ML-r²SCAN predicts that Sr₂Zn₃SnGe₄ (P4̄m2) has a R at λ = 650 nm of 54.5 %.

ML-r²SCAN predicts that MoAlSiB glass (atomic ratio Mo:Al:Si:B = 47:35:6:12) (remark: a learned potential made the glass) has an average bond distance of 2.727 Å.